Estimates, from a fitted model

# ML-estimated band gap [electron-volts]; ML-estimated volume per atom [Å³]; ML-estimated melting point [kelvin]; ML-estimated highest phonon frequency [meV]; ML-estimated rigidity modulus [GPa]
TlI3 (Pnma) | 1.55 41.2 480 19.4 5.8
Al0.4Ga0.6As | 1.94 22.6 1480 46.4 44.5
Rb2SeS2 | 2.00 31.2 669 50.9 10.2
LiC3N4H6Cl | 5.45 10.93 455 393 7.3
PbSe0.04Ti0.96O3 | 3.63 12.99 1354 96.6 44.9
Bi1.94Sb0.06TeSe2 | 0.24 30.0 935 20.5 20.4
HfBrO (Pmmn) | 1.63 20.1 1537 72.5 28.2
PrBaPO | 1.50 24.7 1991 54.1 33.1
Rb2PPd3S6 | 1.86 24.5 962 71.3 10.2
Ta2Tl5S4Br9 | 2.01 29.5 771 47.5 8.0
SmFe3Pb2O8 | 1.90 13.01 1467 82.2 53
Cs2RbBiCl6 | 3.34 35.9 910 32.7 7.7
Lu0.51Er0.49VO4 | 3.65 13.04 1988 112 54
ScCoOsO6 | 0.74 11.04 1449 99.6 62
EuMnGe2O6 | 2.62 12.92 1456 102 45.6
IrSb2NCl14 | 1.97 27.6 371 92.9 5.1
Ir0.92Ni0.08GeS | 1.03 16.36 1542 52.9 86
LiBTe2Se8 | 1.45 25.7 659 79.7 10.4
Ba4InLiSe6 | 2.52 30.2 1532 34.9 21.3
Li2Bi8Se13 | 0.39 27.1 1001 27.5 19.3
Na2EuZnSb2 | 0.71 28.0 1094 25.3 18.1
HoCdSe2I (C2/m) | 2.27 29.3 1335 26.3 16.2
Na3TbH2Pb3O10 | 2.36 13.03 1093 142 30.6
Ba6Ho2Ni3N8 | 0.62 20.2 1483 91.8 30.0
Ti6Ga2S3N8 | 1.56 12.31 1903 89.1 87
NaTa3(TeO6)2 | 4.09 13.96 1450 118 45.8
CsSrTaS4 | 2.91 29.7 1288 54.9 11.2
Cd0.12I2Pb0.88 | 2.46 40.6 657 15.2 7.3
K5P3Sn | 1.21 31.3 985 38.4 10.5
RbLi2PO4 | 7.16 12.72 1273 137 27.2
Na2.1K0.9Sb (P63/mmc) | 1.14 30.9 981 20.6 13.2
Li4GaAs3O11 | 5.11 11.80 1129 118 31.3